Estimates, from a fitted model

# ML-estimated band-gap energy [electron-volts]
NbBi$_{0.97}$Pr$_{0.03}$O$_4$ is 3.18
AsAuB$_{14}$ (Imma) is 2.16
Fe$_{0.97}$Al$_{0.03}$I$_2$ is 4.54
Eu0.4Sn0.6Al2Se4 is 2.41
Sn$_{0.25}$Si$_{0.75}$ is 0.86
AgAl$_{0.99}$Ga$_{0.01}$Se$_2$ is 2.61
Ba$_{0.8}$Sr$_{0.2}$Br$_2$ is 6.21
GeB3 is 1.98
GaCa$_3$N$_3$ is 1.80
OsGe$_2$ is 0.38
HgSnCu$_2$O$_4$ (Pmn2$_1$) is 1.13
La$_4$S$_4$I$_3$ is 3.34
Be$_{0.8}$Mg$_{0.2}$S is 4.39
LiNd9PbO15 is 4.20
As$_{0.32}$P$_{0.68}$ is 0.19
HfSiO$_{3.6}$C$_{0.4}$ is 5.47